Specification: ML-estimated band gap of Cs2HfBr6, 3.1 eV
Keep in mind that the ML-estimated band gap of In8S1.7Te13.3 is 1.14 electron-volts.
Working with GeAg7Se5Br? Remember its ML-estimated band gap is 1.23 electronvolts.
At ambient conditions the ML-estimated band gap of Mg1.3Ga0.7O3 is 4.8 eV.
The reference value for the ML-estimated band gap of InBSe3 is 2.2 eV.
Students should remember that Bi4O3NBr3 has an ML-estimated band gap of 2.0 eV.
Lab notebook, p. 12: Tm2Ru0.05Ir1.95O7, ML-estimated fundamental gap = 0.25 eV
The ML-estimated band gap E_g of TlHo(SeO3)2 is 3.92 electronvolts.
The ML-estimated band gap of SnN is on the order of 0.34 electronvolts.
At room temperature the ML-estimated E_g of Ca4Ta0.08Bi5.92O13 is approximately 2.9 electron volts.
In K0.4Rb0.6NbO3 (R3c), ML-estimated band gap is 3.7 eV.
Property summary for Bi3B0.6Au0.4TeO9: ML-estimated band gap E_g, 2.31 eV.
This thesis concerns Cd0.74Zn0.26Se, which has an ML-estimated bandgap of 1.47 eV.
material=CaCOS, property=ML-estimated band gap energy, value=4.04 eV
Among its properties, RbAlS3 has an ML-estimated energy gap of 3.09 eV.
The ML-estimated band gap E_g of Ag3SBr0.3Cl0.7 [Pm-3m] is close to 1.45 electron volts.